Estimates, from a fitted model

compound | ML-estimated stiffness coefficient C33 [gigapascals]
MnNi2B2C, 348
SnBi2, 62
AlAsS4, 35.6
In3N4, 245
NdNi2B2Sn, 226
DyCu2B2C, 257
Nd0.05Ca0.95Si2, 102
Sr0.063Zr0.063In0.874As0.15N0.85, 189
Sr(HO)2, 35.5
YbP3S9, 31.3
H1.8Cl0.2, 5.1
LuCo2B2N, 363
Cu2Cr, 199
KBa2TaCl2F8, 56
Mo5GeB2, 397
HoMg24B3Pt12, 162